Surrogate-model predictions for materials that may not exist

Compound, Symmetry, Method, Free-carrier plasma frequency [eV]
Mo3 Nb1 Ta1 W1, #11, ML-DFT (r2SCAN), 6.6
Al6 Ga1 Nb3 Zn2, #148, ML-DFT (r2SCAN), 3.3
Mo2 V3 W3, #71, ML-DFT (r2SCAN), 6.6
Co4 Cu1 Fe4 Pt3, #156, ML-DFT (r2SCAN), 5.7
Zr2CuSi, Amm2, ML-DFT (r2SCAN), 3.6
Cu2 Ge7 La4 Mo4, #166, ML-DFT (r2SCAN), 2.0
La4GaS2Se, Cmmm, ML-r2SCAN+rVV10, 3.0
Ca2 Ni2 Sc1, #127, ML-DFT (r2SCAN), 2.7
YHf3Ir2, Pmc21, ML-DFT (r2SCAN), 2.6
Sc4Cu3Sn, R-3m, ML-DFT (r2SCAN), 3.4
LaIrV, Pnma, ML-DFT (r2SCAN), 2.1
B1 In3 Se4 Y12, #63, ML-DFT (r2SCAN), 1.6